Estimated by a model fitted to DFT

NaLuS2(0001) [R-3m]/Ag2O(110) [Pn-3m] interface by ML-predicted r2SCAN+rVV10 -> interfacial work of separation 1.46 J m⁻²